A fitted model's guesses for known or invented materials (not first-principles results)

When a Be atom occupying a B lattice site in BInO3 (space group R-3c) is calculated with ML-HSE06 (remark: further charges may be stable), the (0/-) CTL above the VBM is 1.08 eV. We ran ML-r2SCAN+rVV10 on the iron diarsenide (010) (Pnnm)/Ca5P3O12F(11-20) (P6_3/m) interface (remark: this method failed a lab check) and found that its work of interfacial separation is 0.44 J m⁻². When the iron(111) (Im-3m)/magnesium oxide (100) (Fm-3m) interface is calculated with ML-r2SCAN+rVV10 (remark: this method failed a lab check), the work of interfacial separation is 1.21 J m⁻². We ran ML-r2SCAN on ZrB2 on Ge(110) and found that its interface energy is 1.64 J m⁻². When the (312) surface of Re3Ge8W (space group I4mm) is calculated with ML-RPBE, the RPBE Ead(CO) is -1.65 eV. We ran ML-r2SCAN+rVV10 on ZnIn2Se6 (2L) (remark: this method failed a lab check) and found that its interlayer separation energy is 0.345 J m⁻². When the (0001) surface plane of Ba3O9Ru2Sr (space group P6_3/mmc) (from the bulk band edges) is calculated with ML-r2SCAN, the IP is 2.56 eV. When Na4CdP2 (space group I212121) is calculated with ML-r2SCAN+rVV10, the effective mass of a hole (m*h) is 1.25 m0. When P-3m1 MgBr2(0001) on R3c BaB2O4(11-20) is calculated with ML-r2SCAN+rVV10 with HSE06 band edges, the valence band offset Ev(MgBr2) − Ev(BaB2O4) is -1.11 eV. When the rhodium ditelluride/gallium nitride (10-10) interface is calculated with ML-r2SCAN with HSE06 band edges (remark: this method failed a lab check), the Ec − EF at the interface is 1.44 eV. We ran ML-r2SCAN+rVV10 on amorphous Sn0.76Zn0.14Ga0.1O1.81 (remark: a learned potential made the glass) and found that its Young's modulus E is 126 GPa. We ran ML-DD-r2SCANH with spin-orbit coupling on BaSc2Se4 (space group Cmcm) and found that its estimated bandgap energy is 1.56 eV.